Surrogate-model predictions

Calculations on a film of tetragonal TiAl3(112) on cubic HoTl(110) with ML-estimated r²SCAN+rVV10 yield an interface separation energy of 2.2 J/m².
With ML-estimated r²SCAN+rVV10, we obtain for a film of bcc Li(110) on fcc Cu(100) an interface separation energy of 2.05 J/m².